# Estimates from a network trained on simulations for known or invented materials

[ML-r²SCAN] Zn3Cu3Si4O14 (P3121, no. 152), T = 300 K: isotopically pure lattice thermal conductivity = 2.97 W/(m K)
[ML-r²SCAN] MgPdF6 (R-3, no. 148), T = 300 K: isotopically pure lattice thermal conductivity = 10.8 W/(m K)
[ML-r²SCAN] TiAuAl (F-43m, no. 216), T = 300 K: isotopically pure lattice thermal conductivity = 29.2 W/(m K)
[ML-r2SCAN+rVV10] NaAlTiO4 (Pmc21, no. 26), T = 300 K: isotopically pure lattice thermal conductivity = 6.7 W/(m K)